Machine-learning estimates, not calculations

At the estimated r2SCAN+rVV10 level, P63/mmc Ru(0001) on R-3m KLuS2(0001) (remark: this method failed a lab check: work of separation) shows an ideal work of separation of 0.46 J m⁻².

According to estimated r2SCAN+rVV10, BaMg2Bi2(0001) (P-3m1) on SrCaSi(001) (Pnma) has an ideal work of separation of 1.33 J m⁻².